Estimates, from a fitted model

For each compound: ML-estimated static dielectric constant; ML-estimated Debye temperature [K]; ML-estimated polycrystalline bulk modulus [GPa]; ML-estimated band gap [electronvolts]
NdSmO3, 23.9 391 140 4.9
NiBF5, 4.23 380 27 5.4
SrTi1.8Se0.2PbO6, 246 394 110 3.3
tetragonal Ba2O8RuSi2 (P4bm), 9.5 381 90 2.3
Ag0.86K0.14Br, 9.5 133 28 2.4
Bi2Cu(SO3)4, 11.4 275 34 2.6
HfCN2Cl2, 7.7 199 23 4.3
Ir3SnO8, 13.5 447 270 1.0
Mn4B6O13, 7.8 719 190 5.2
NiPdF6, 5.2 350 42 2.6
lithium chlorate (LiClO3), 5.7 352 27 8.1
Bi4Sr7O13, 21.8 282 63 2.9
ordered ZnSi0.5Ge0.5P2, 11.6 444 90 2.0
CrMn2TaSe6, 20.3 225 52 0.71
Sr3CaNb2S3O15, 11.6 370 65 3.7
NbLi6Na4P3O15, 7.9 527 57 4.8
P21/c Rb2Re3H3C3Ir4O6, 10.2 244 78 1.5
NiSiSnO5, 8.6 536 150 4.0
Ti5Ta3Dy3Ge2O26, 25.3 467 180 3.6
EuC6Cl6I3, 4.89 135 11 2.6
Rb2ZnP4O12, 5.7 353 37 7.0
CdHfO3, 19.2 389 170 4.2
PtNb3LaCa3O14, 24.7 411 130 2.8
Pb2Cr3LuO8, 37.3 378 140 1.9
rhombohedral VZnLiS4 (R-3), 8.7 269 30 1.6
Pb4As2O7, 21.3 193 35 2.8
tetragonal Ca0.03Sr1.97DyTaCe0.018O6.04 (I4/m), 25.9 420 150 4.6
Ce2BeNiO6, 21.2 450 180 2.2
FeNdS3, 22.4 306 79 0.72
Pbcn DyGeTaO6, 19.4 467 180 4.4
Ba2YbNb0.95Ta0.05Ce0.018O6.036, 34.4 399 140 3.9
hexagonal Al0.92In0.08N (P6_3mc), 9.6 842 200 5.1